Task: estimate the ML-r²SCAN result for orthorhombic ZrIr (space group Pnma, no. 62) (remark: without LO-TO splitting).
Answer: highest optical phonon frequency at Γ 209 cm⁻¹

Task: estimate the ML-r2SCAN+rVV10 result for monolayer MoTe2 in contact with Pd(110).
Answer: work per unit area to rigidly separate the interface 1.70 J/m2

Q: What does ML-r2SCAN+rVV10 give for P63/mcm Zr5Al3C(10-10) on Pnma LaYO3(100) (remark: this method failed a lab check)?
A: The interfacial work of separation is 1.79 J/m2.

Task: estimate the ML-HSE06 with spin–orbit coupling result for the GaAsSb (Sb fraction 0.5)/MgSTe (Te fraction 0.6875) interface grown on InP(001) (remark: this method failed a lab check).
Answer: conduction band offset of the second layer with respect to the first layer 0.70 eV

Task: estimate the ML-r²SCAN result for full-Heusler Ru2VGa(111).
Answer: surface energy γ 3.23 J/m2

Task: estimate the ML-r²SCAN result for the (0001) surface of La3Rh7Cu2 (space group R-3m).
Answer: WF 2.63 eV

Task: estimate the ML-r²SCAN result for orthorhombic Be7GeN6 (space group C222, no. 21).
Answer: shear modulus μ 182 GPa

Q: What does ML-r²SCAN give for the (11-20) surface of In2HfGeTe6 (space group P3)?
A: The ionization potential (IP) is 5.20 eV.

Task: estimate the ML-r2SCAN+rVV10 with HSE06 band edges result for the GdScO3(100)/CuGaSe2(101) interface, fit 2 (remark: 4f levels left out).
Answer: valence band offset of the film with respect to the substrate -2.56 eV

Q: What does ML-RPBE give for cubic Sc3Mg(111) (space group Pm-3m, no. 221)?
A: The *CH3 adsorption energy ΔE from RPBE is -0.11 eV.

Q: What does ML-r2SCAN+rVV10 give for monolayer GeS in contact with In(001)?
A: The work per unit area to rigidly separate the interface is 0.46 J/m2.

Q: What does ML-r²SCAN give for monoclinic La3TiP3Pt3Rh2 (space group P2/c, no. 13)?
A: The plasma frequency ω_p is 2.40 eV.

Task: estimate the ML-HSE06 with spin–orbit coupling result for the CdMgTe (Cd fraction 0.5)/HgCdTe (Hg fraction 0.125) interface grown on Zn0.1875Cd0.8125Te(001) (remark: this method failed a lab check).
Answer: valence band offset of the first layer with respect to the second layer -0.43 eV

Q: What does ML-r²SCAN give for the Sc–La exchange defect in orthorhombic Sr2LaScO5 (space group P2_12_12_1, no. 19) (charge: 0)?
A: The energy cost of swapping two nearby atoms is 1.60 eV.

Task: estimate the ML-r2SCAN+rVV10 with HSE06 band edges result for Y2BiO2(001) on top of TiO2(101) (I4_1/amd) (remark: this method failed a lab check).
Answer: n-type Schottky barrier height 0.00 eV

Task: estimate the ML-r2SCAN+rVV10 with HSE06 band edges result for YIr2(100) on top of GeS(001) (remark: this method failed a lab check).
Answer: n-type Schottky barrier height 1.06 eV

Task: estimate the ML-r2SCAN+rVV10 result for tetragonal CsAlS2 (space group I4/mcm, no. 140).
Answer: static k value 6.8

Q: What does ML-r²SCAN give for a ScGe contact to AlGaAs2(110)?
A: The specific interfacial energy is -0.09 J/m2.

Q: What does ML-r2SCAN+rVV10 with HSE06 band edges give for the CuGaS2(110)/AlAs(110) interface?
A: The valence band offset of the film with respect to the substrate is -0.20 eV.

Task: estimate the ML-r2SCAN+U+rVV10 result for trigonal CsMn4Cl9 (space group P3_112, no. 151).
Answer: hole effective mass 10.3 m0

Q: What does ML-r2SCAN+rVV10 give for amorphous La27Se63S10 (remark: a learned potential made the glass)?
A: The density (d) is 5.46 g/cm³.

Q: What does ML-r²SCAN give for cubic P2MoO7 (space group P-43n, no. 218)?
A: The hole effective mass is 6.7 m0.

Task: estimate the ML-r2SCAN+rVV10 result for a film of Ni(111) on OsB2(210) (ruthenium diboride type) (remark: this method failed a lab check).
Answer: interfacial work of separation 3.84 J/m2

Q: What does ML-r²SCAN give for tetragonal Ag2Ga2Si (space group P4/mbm, no. 127)?
A: The plasma frequency ω_p is 7.03 eV.